Surrogate-model predictions:

Calculations on the interface of GaP0.75Sb0.25 with InP, (001) orientation, at the in-plane lattice constant of InAs with ML-HSE06 + spin-orbit coupling (remark: this method failed a lab check) yield a valence-band offset (first layer minus the second layer) of 0.59 eV.

With ML-r2SCAN, we obtain for LaBS3 (C2/m) an enthalpy of formation of -1.44 eV/atom.

With ML-HSE06, we obtain for Be15Ga4O21 (P31m) an enthalpy of formation of -2.61 eV/atom.

With ML-r2SCAN, we obtain for melt-quenched amorphous silicon tantalum oxynitride (Si0.81Ta0.19O1.472N0.415) (remark: a learned potential made the glass) a predicted bandgap with tail states of 2.57 eV.

With ML-r²SCAN+rVV10, we obtain for melt-quenched amorphous silicon-boron (33 at.% Si and 67 at.% B, 2.437 g/cm3) (remark: a learned potential made the glass) a Young's modulus of 209 GPa.

With ML-r²SCAN+rVV10, we obtain for YSbSe4 (Cm) a predicted band gap of 0.60 eV.

Calculations on the (112) facet of Mg4Rh5Zn (P4/mmm) with ML-r2SCAN yield a surface energy σ of 1.80 J/m².

Calculations on the (10-11) facet of Zr3Ir2Cd3 (P-62m) with ML-RPBE yield an energy of nitrogen adsorption with the revised Perdew–Burke–Ernzerhof (RPBE) functional of -1.25 eV.

With ML-r²SCAN+rVV10, we obtain for 1L-HfS2 on a Zn(0001) electrode an unrelaxed work of separation W_sep of 0.47 J/m².

Calculations on a Ni(111) (Fm-3m) contact on CaTa4O11(11-20) (P6322) with ML-r²SCAN+rVV10 with HSE06 band edges (remark: this method failed a lab check) yield a Schottky barrier Φn of 1.56 eV.

With ML-r²SCAN with HSE06's shift, we obtain for melt-quenched amorphous Al0.36Sr0.34Si0.3Ox (remark: a learned potential made the glass; this method failed a lab check) a predicted Tauc-plot optical bandgap of 5.82 eV.

Calculations on CsTlCaSi4O10 (P-1) with ML-r²SCAN+rVV10, without spin-orbit coupling, over all directions yield a conduction-band effective mass of 1.16 m_0.